Estimates, from a fitted model

# ML-estimated formation enthalpy [eV atom⁻¹]; ML-estimated mean atomic volume [Å³]; ML-estimated isotropic shear modulus [GPa]; ML-estimated melting point [K]
EuSn₂ = -0.66 28.3 25.3 1208
SiRh₃ = -0.55 13.26 93 1742
YbP₅ (#11) = -0.58 19.62 32.5 1182
Na₃WClO₃ = -2.1 16.67 21.4 1186
Li₂C₂H₂O₅ = -1.6 9.66 17.6 654
CaTe₆O₁₃ = -1.4 15.17 24.6 982
NaMg = 0.02 30.0 6.9 542
Mg₃Nd₂O₁₇Te₇ = -2.0 14.96 36.3 1307